Approximate values from a learned model for real and hypothetical materials (not simulated directly):

## Ge(110)/Mo3S4 interface
ML-DFT-r2SCAN results
interface energy: 0.70 J/m²

## LaO3 [P-421m, tetragonal], (100) facet, from the bulk band edges
ML-DFT-HSE06 results
ionization energy: 6.17 eV

## cubic GaN(110) with an α2-Ti3Al(0001) overlayer
ML-r2SCAN+rVV10 results
remark: this method failed a lab check
work of separation: 3.68 J/m²

## LiCuSb [P63mc]
ML-DFT-r2SCAN results
phonon-limited resistivity at 300 K: 18.1 μΩ cm

## BaAg2GeSe4 [I222, orthorhombic], Sb(Ge) center, Δμ at the growth limit of lowest defect ΔHf
ML-r2SCAN+rVV10 with HSE06 band edges results
remark: further charges may be stable
formation energy with Fermi level in mid gap: 0.76 eV

## SbZn–a-ZrO2 interface
ML-DFT-r2SCAN results
remark: a learned potential made the glass
unrelaxed work of separation: 0.65 J/m²

## HgSb2O6 [Pc, monoclinic], (010) facet
ML-DFT-r2SCAN results
ionization energy: 7.49 eV

## LiZrSbS4 [Imma], (101) surface, from the bulk band edges
ML-r2SCAN+rVV10 results
ionization energy: 4.50 eV

## amorphous Si78Al8Sr7Y7 oxide
ML-DFT-r2SCAN results
remark: a learned potential made the glass
formation energy: -3.02 eV/atom

## Zr5Ga2Sb [I4/mcm, tetragonal]
ML-DFT-r2SCAN results
estimated band gap: 0.00 eV

## Sc7Zn8Ag2PtAu14 [P63/mmc]
ML-DFT-r2SCAN results
plasma frequency: 3.39 eV

## Ti2VRh [P4/mmm, tetragonal]
ML-DFT-r2SCAN results
energy of formation: -0.50 eV/atom

## K2Zr2In5SnS4Br15 [I-42m, tetragonal]
ML-HSE06 with spin-orbit coupling results
estimated band gap: 2.23 eV

## 6H-SiC(0001)/TiN interface
ML-r2SCAN with HSE06 band edges results
remark: this method failed a lab check
electron barrier: 1.35 eV

## TaCo2Ru14W3 [I-4m2, tetragonal]
ML-DFT-r2SCAN results
phonon-limited resistivity at 300 K: 38.7 μΩ cm

## amorphous SiO2/HfO2 with an oxide layer of Tl, at 10.9×10¹⁴ cations/cm²
ML-DFT-r2SCAN results
remark: a learned potential made the glass; this method failed a lab check; the HfO2 is largely crystalline
threshold shift: -1.157 V

## a-Si–P–Te–Se (22 at.% Si, 28 at.% P, 28 at.% Te and 22 at.% Se)
ML-r2SCAN+rVV10 results
remark: a learned potential made the glass
density: 3.84 g/cm³

## HgPu2F7 [Cmmm, orthorhombic]
ML-DFT-r2SCAN results
bulk modulus: 69 GPa

## ordered K0.5Li0.5Sc5Te8 [Pbcn, orthorhombic]
ML-DFT-r2SCAN results
electronic permittivity: 9.4

## a-Y0.6Zr0.4Se1.7/4H-SiC interface
ML-r2SCAN with hybrid band edges results
remark: a learned potential made the glass; this method failed a lab check
electron barrier: 0.01 eV

## LaRh6Sb4 [P-6m2, hexagonal]
ML-DFT-PBEsol results
phonon-limited resistivity at 300 K: 55 μΩ cm

## amorphous Ir41In32Si27 oxynitride with 21% N
ML-r2SCAN+rVV10 results
remark: a learned potential made the glass
density: 6.91 g/cm³

## La6IrPd5 [Immm]
ML-DFT-r2SCAN results
plasma frequency: 4.51 eV

## CoInAlO4 [P4122, tetragonal]
ML-r2SCAN+U results
bulk modulus: 185 GPa